Estimated by a model fitted to DFT

With ML-predicted r²SCAN, we obtain for migration of the Mn interstitial in wurtzite AlN in P6₃mc, #186 (2+ charge state) a migration barrier of 1.82 eV.
Calculations on Be on Si's site next to P on Si's site in α-quartz SiO2 in P3221 with ML-predicted HSE (remark: shallow levels aren't counted) yield an ε(0/-) − E_v of 2.08 eV.
With surrogate HSE, we obtain for the Te_Ge–Liᵢ center in Ge-I a pair binding energy for (Te_Ge–Liᵢ)³⁺ from Te_Ge²⁺ + Liᵢ⁺ (positive if bound) of -0.56 eV.
Calculations on the Sc_Si–V_Si center in sinoite (Si₂N₂O) with ML-predicted HSE (remark: shallow levels aren't counted) yield an ε(2-/3-) − E_v of 3.34 eV.
Calculations on the Ga_Zn–K_In center in monoclinic ZnGaInO₄ in P2/m, #10 (an ordered alloy) with ML-predicted HSE (remark: shallow levels aren't counted) yield an ε(+/0) − E_v of 0.58 eV.
With ML-HSE, we obtain for the Ge_In–Si_O center in bixbyite In₂O₃ in Ia3̄, #206 a pair binding energy for (Ge_In–Si_O)³⁺ from Ge_In⁺ + Si_O²⁺ (positive if bound) of 0.84 eV.
Calculations on Ni on Hf's site next to a vacancy of Si in HfSiO4 in I41/amd with ML-HSE yield a pair binding energy for E_F at the CBM (positive if bound) of -2.35 eV.
Calculations on migration of the Ga interstitial in bulk 2H-WS₂ in P6₃/mmc, #194 (3+ charge state) with ML-estimated r²SCAN yield a migration barrier of 1.15 eV.
With surrogate HSE, we obtain for the Cu_Ga–Sb_Ga center in cubic GaAs a pair binding energy for (Cu_Ga–Sb_Ga)⁰ from Cu_Ga²⁻ + Sb_Ga²⁺ (positive if bound) of 1.11 eV.
Calculations on the C_N–Feᵢ center in hexagonal GaN with ML-predicted HSE yield a pair binding energy for neutral pair from neutral constituents (positive if bound) of 2.83 eV.
With surrogate HSE, we obtain for Ti migration by the interstitial mechanism in SiC in F-43m (3C, charge +2) a migration barrier of 2.51 eV.
With estimated HSE, we obtain for Al on C's site next to interstitial Na in C in Fd-3m a pair binding energy for (Al_C–Naᵢ)⁰ from Al_C⁻ + Naᵢ⁺ (positive if bound) of 1.3 eV.